Learned estimates of DFT results for possibly hypothetical materials (not calculations)

With ML-r²SCAN, we obtain for DyPS4 (No. 142) an upper limit of the phonon spectrum of 607 cm^-1. Calculations on Sr2Na2SSeF2 (P4mm) with ML-r²SCAN yield an upper limit of the phonon spectrum of 372 cm^-1.